# ML estimates

LaPdGa4 (Pmma) by ML-DFT-r2SCAN → plasma frequency 3.64 eV
aluminum (100) (Fm-3m) on a potassium tetrachloropalladate(II) (111) (P4/mmm) substrate by ML-r2SCAN+rVV10 (remark: this method failed a lab check) → work of separation 0.85 J/m²
a-Ge49Si11Se13Te27 by ML-r2SCAN+D3 (remark: a learned potential made the glass) → estimated gap without tail states 1.15 eV
Hf6Al3Co2Se4S2 (P-62m) by ML-DFT-HSE06 → estimated band gap 0.00 eV
1L hafnium diselenide/palladium (111) by ML-r2SCAN+rVV10 → unrelaxed work of separation 1.23 J/m²
Cu (Fm-3m), dilute V solute by ML-DFT-r2SCAN → heat of solution from its element 0.81 eV
1L tin selenide/osmium (10-10) by ML-r2SCAN+rVV10 with HSE06 band edges (remark: this method failed a lab check) → electron barrier 0.55 eV
a-SiO2/a-HfO2 (oxide layer: 75% Gd + 25% Ca) by ML-DFT-r2SCAN (remark: a learned potential made the glass; this method failed a lab check; the HfO2 is largely crystalline) → threshold shift -0.592 V
Al2Te3 (aluminum telluride) (Imm2), (110)-oriented surface, from the bulk band edges by ML-DFT-HSE06 → ionization potential 5.70 eV
C16H18BrYO4 (P2_1) by ML-r2SCAN+rVV10 → energy of formation -0.40 eV per atom
C6H6CoP8O4 (C2/c) by ML-r2SCAN+rVV10 → shear modulus 14.2 GPa
Ag2HfF6 (P21/c), at 300 K by ML-DFT-r2SCAN → isotopically pure lattice thermal conductivity 0.57 W/(m K)
Ra6CaSc4HgO14(10-1) surface (P2_1/c), from the bulk band edges by ML-DFT-HSE06 → ionization potential 4.42 eV
Y2ScWO6 (P2_13), calculated at 300 K by ML-r2SCAN+U → isotopically pure lattice thermal conductivity 3.8 W/(m K)
Li2Rh2USe6 (C2/m) by ML-DFT-r2SCAN → mean electron mass 1.32 electron masses
K2Mg3Ga2HgTe2O10 (P2_1) by ML-DFT-HSE06 → static permittivity 8.3
Sr5Ge3 on diamond(001) by ML-DFT-r2SCAN → interface energy 4.10 J/m²
two-layer Zr5Se2Te4 by ML-r2SCAN+rVV10 (remark: this method failed a lab check) → work of separation 0.401 J/m²
MgZn4Se5 (I-4), temperature: 300 by ML-r2SCAN+rVV10 → mean lattice thermal conductivity with one isotope of each element at 300 K by the Boltzmann equation in r2SCAN 14.5 W/(m K)
La2HfN3 (Immm) by ML-DFT-r2SCAN → shear modulus 88 GPa
LaSbSiO6 (P1) by ML-DFT-r2SCAN → estimated band gap 3.93 eV
BN (boron nitride) (P6_3/mmc), substitutional magnesium impurity at the boron site by ML-PBE0 (remark: further charges may be stable) → transition level above valence band (+1/0) 1.34 eV
BAgF6 (R-3) by ML-r2SCAN+U (remark: without LO-TO splitting) → top optical phonon 1001 cm⁻¹
HfO2 (hafnium oxide) (Pca2_1), substitutional silicon impurity at the hafnium site by ML-r2SCAN with HSE06 band edges (remark: further charges may be stable) → transition level above valence band (0/-1) 4.92 eV